Rough figures, taken from calculations and perturbed at random.

With exchange and correlation described by approximate DFT-r2SCAN, the E(solute at interface) − E(solute in bulk In0.25Ga0.75As) for Sb in place of As at the interface of In0.25Ga0.75As on GaAs(001) (0.78×10¹⁴ per cm²) is about 0.0 eV.
For the E_seg (from bulk Ge) for magnesium replacing germanium or silicon at the interface of Si0.5Ge0.5 grown on (001)-oriented germanium (0.78×10¹⁴ atoms/cm²) (remark: the alloy is an ordered stand-in), the approximate DFT-r2SCAN value is 0.07 eV.
Applied to the Fe-on-Ga or Fe-on-In substitutional defect at the interface of In0.25Ga0.75N on (0001) GaN (2.85×10¹⁴ atoms/cm²) (remark: a nearly equal site gives another shift), approximate DFT-r2SCAN gives the E(solute at interface) − E(solute in bulk GaN) as about -0.18 eV.
According to approximate DFT-r2SCAN, the E(solute at interface) − E(solute in bulk Si0.75Ge0.25) for Cu as an interstitial at the interface of Si0.75Ge0.25 on Si(001) (0.84×10¹⁴ per cm²) (remark: the alloy is an ordered stand-in) equals about -0.01 eV.
For reference, the approximate DFT-r2SCAN E(solute at interface) − E(solute in bulk GaAs) for the Be-on-Al or Be-on-Ga substitutional defect at the interface of Al0.25Ga0.75As on (001) GaAs (0.78×10¹⁴ atoms/cm²) is about 0.02 eV.
As for substitutional Sb on the N site at the Al0.25Ga0.75N/GaN(0001) interface (0.71×10¹⁴ atoms/cm²), the E(solute at interface) − E(solute in bulk GaN) with approximate DFT-r2SCAN comes out at -0.11 eV.
With exchange and correlation described by approximate DFT-HSE06, the E(solute at interface) − E(solute in bulk GaAs) for substitutional Se on the As site at the Al0.25Ga0.75As/GaAs(001) interface (1.56×10¹⁴ atoms/cm²) is -0.06 eV.
For substitutional S on the P site at the In0.5Al0.5P/In0.5Ga0.5P(001) interface (0.78×10¹⁴ atoms/cm²), the E(solute at interface) − E(solute in bulk In0.5Ga0.5P) at the approximate DFT-r2SCAN level of theory is about 0.0 eV.
Checked the approximate DFT-r2SCAN E_seg (from bulk Si) for an interstitial oxygen impurity at the film-substrate interface of Si0.75Ge0.25 on Si(001) (1.69×10¹⁴ atoms/cm²) (remark: the alloy is an ordered stand-in; a nearly equal site gives another shift) and got about -0.11 eV.
Applied to the Ge-on-Al or Ge-on-Ga substitutional defect at the interface of Al0.25Ga0.75N on (0001) GaN (2.85×10¹⁴ atoms/cm²), approximate DFT-r2SCAN gives the E(solute at interface) − E(solute in bulk GaN) as about 0.0 eV.
Based on approximate DFT-r2SCAN, the E(solute at interface) − E(solute in bulk GaN) for the Cd-on-Ga or Cd-on-In substitutional defect at the interface of In0.25Ga0.75N on (0001) GaN (2.85×10¹⁴ atoms/cm²) (remark: a nearly equal site gives another shift) is estimated at about -0.24 eV.
Note that the approximate DFT-r2SCAN E_seg (from bulk Si) for Ga substituting for Ge or Si at the Si0.5Ge0.5/Si(110) heterointerface (0.6×10¹⁴ atoms/cm²) (remark: the alloy is an ordered stand-in) is -0.2 eV.
